Estimates from a network trained on simulations for real and hypothetical materials

Calculations on AuCr5S8 (F-43m) with ML-r²SCAN yield a bulk modulus of 92 GPa.
Calculations on TiBa<sub>2</sub>Se<sub>4</sub> (P2<sub>1</sub>/m) with ML-r²SCAN yield a bulk modulus of 28.5 GPa.